# ML estimates for real and hypothetical materials

* Ag<sub>5</sub>Mg<sub>5</sub>Sb(11-20) slab (P3m1, trigonal): ML-BEEF-vdW, on RPBE's structures E<sub>ads</sub>(H) from BEEF-vdW -0.03 eV
* Pd<sub>2</sub>Ir<sub>2</sub>Zr(0 1 0) slab (Cmmm, orthorhombic): an ML model of the study of adsorption in HSE06+D4 (starting from r2SCAN's structures) HSE06-D4 adsorption energy of CO -1.28 eV
* Zr<sub>3</sub>NaN<sub>4</sub>(11-22) slab (P6<sub>3</sub>/mmc, hexagonal): an ML model of the study of adsorption in HSE06+D4 (starting from r2SCAN's structures) adsorption energy ΔE_S calculated with HSE06+D4 -2.51 eV
* Al<sub>2</sub>Zr<sub>3</sub>N<sub>2</sub>(0001) slab (P-3m1, trigonal): an ML model of the study of adsorption in HSE06+D4 (starting from r2SCAN's structures) adsorption energy ΔE_H calculated with HSE06+D4 -0.29 eV
* In<sub>4</sub>Sn<sub>11</sub>AgPd<sub>20</sub>Pt<sub>4</sub>(1 0 0) slab (P2/m, monoclinic): an ML model of the study of adsorption in HSE06+D4 (starting from r2SCAN's structures) HSE06-D4 adsorption energy of H<sub>2</sub>O -0.51 eV
* Ga<sub>2</sub>PtV(1 0 1) slab (I4/mmm, tetragonal): an ML model of the study of adsorption in HSE06+D4 (starting from r2SCAN's structures) adsorption energy ΔE_H calculated with HSE06+D4 -0.47 eV
* Cr2NiAl4 (I4/mmm), (101) surface: ML-RPBE C adsorption energy (RPBE) 2.03 eV
* Hg<sub>3</sub>Sc<sub>2</sub>O<sub>6</sub>(1 0 1) slab (Pnnm, orthorhombic): ML-RPBE CH<sub>3</sub> adsorption energy using the revised PBE functional of Hammer, Hansen and Nørskov 1.10 eV